Estimates for ideal, clean interfaces

Be (10-10) [P6$_{3}$/mmc] on a NiGe (001) [Pnma] substrate by ML-r²SCAN+rVV10 → W$_{sep}$ 2.41 J/m^2